Compound, Theory, Remark, Electron barrier from the first layer into the second [eV]
"GaSb₀.₂₅As₀.₇₅/Al₀.₈₇₅In₀.₁₂₅P heterojunction, pseudomorphic on Al₀.₂₅Ga₀.₇₅As(001)", ML-HSE06 + spin-orbit coupling, this method failed a lab check, -0.24
"Cd₀.₃₁₂₅Mg₀.₆₈₇₅S₀.₁₈₇₅Te₀.₈₁₂₅/Cd₀.₈₇₅Mg₀.₁₂₅S₀.₂₅Se₀.₇₅ heterojunction, pseudomorphic on MgSe₀.₅₆₂₅Te₀.₄₃₇₅(001)", ML-HSE06 + spin-orbit coupling, this method failed a lab check, -1.01
In0.375Al0.25Ga0.375As0.1875Sb0.8125/In0.8125Al0.0625Ga0.125As on GaSb(110), ML-HSE06 + spin-orbit coupling, this method failed a lab check, -0.91
In0.5625Ga0.4375As/Zn0.4375Cd0.5625S0.6875Te0.3125 on In0.75Al0.25As(001), ML-HSE06 + spin-orbit coupling, this method failed a lab check, 0.47
"In₀.₆₂₅Al₀.₁₈₇₅Ga₀.₁₈₇₅P/Al₀.₈₇₅Ga₀.₁₂₅P₀.₆₂₅Sb₀.₃₇₅ heterojunction, pseudomorphic on GaAs(110)", ML-HSE06 + spin-orbit coupling, this method failed a lab check, -0.22
"Mg₀.₂₅Zn₀.₇₅Se/Al₀.₈₇₅In₀.₁₂₅As heterojunction, pseudomorphic on InP(110)", ML-HSE06 + spin-orbit coupling, this method failed a lab check, 0.40
"Al₀.₈₇₅In₀.₁₂₅As/Al₀.₃₁₂₅In₀.₆₈₇₅As heterojunction, pseudomorphic on InAs(001)", ML-HSE06 + spin-orbit coupling, this method failed a lab check, -0.48
"Cd₀.₈₁₂₅Zn₀.₁₈₇₅Se/Zn₀.₂₅Cd₀.₅Mg₀.₂₅Se heterojunction, pseudomorphic on InP(001)", ML-HSE06 + spin-orbit coupling, this method failed a lab check, 0.34
"In₀.₆₂₅Ga₀.₃₇₅As₀.₈₇₅Sb₀.₁₂₅/In₀.₆₈₇₅Ga₀.₃₁₂₅As₀.₄₃₇₅P₀.₅₆₂₅ heterojunction, pseudomorphic on GaP(001)", ML-HSE06 + spin-orbit coupling, this method failed a lab check, 0.26
"Ga₀.₆₈₇₅Al₀.₃₁₂₅As/Ge₀.₅Si₀.₅ heterojunction, pseudomorphic on Ge(001)", ML-HSE06 + spin-orbit coupling, this method failed a lab check, -0.44
"Zn₀.₅₆₂₅Cd₀.₄₃₇₅S₀.₇₅Te₀.₂₅/Al₀.₃₁₂₅In₀.₆₈₇₅As heterojunction, pseudomorphic on InP(001)", ML-HSE06 + spin-orbit coupling, this method failed a lab check, -0.12
"Ge/Ge₀.₄₃₇₅Si₀.₅₆₂₅ heterojunction, pseudomorphic on GaAs(001)", ML-HSE06 + spin-orbit coupling, this method failed a lab check, -0.33